Surrogate-model predictions

formula; space group; system; theory; remark; result
4H-SiC; -; Sn_Si-F_i complex; ML-HSE06; shallow levels aren't counted; ε(+1/-1) − E_V 0.84 eV
θ-Al2O3; -; Ga_O-Sr_Al pair; surrogate HSE06; shallow levels aren't counted; 0/-1 level, VBM-referenced 4.16 eV
α-quartz SiO2; -; single Ba atom replacing Si with a single C atom replacing O as its nearest neighbour; ML-estimated HSE06; shallow levels aren't counted; position of the +3/+2 level above the VBM 0.39 eV
polar orthorhombic HfO2; Pca21; Li at a site normally held by Hf in the first coordination shell of Se occupying one O site; surrogate HSE06; shallow levels aren't counted; thermodynamic charge transition level (-1/-3) from the valence band 2.75 eV
rutile (TiO2); -; Mn substituting for Ti paired with the Ti vacancy; ML-predicted HSE06; shallow levels aren't counted; thermodynamic charge transition level (+2/+1) from the valence band 0.42 eV
wurtzite GaN; P63mc; substitutional O on the N sublattice beside Na replacing a Ga atom; surrogate HSE06; shallow levels aren't counted; 0/-1 level relative to the VBM 0.69 eV
c-BN; -; Mo_B substitutional defect in the first coordination shell of one Mg atom in place of a host B atom; ML-estimated HSE06; shallow levels aren't counted; ε(-1/-2) referenced to the valence band edge 5.66 eV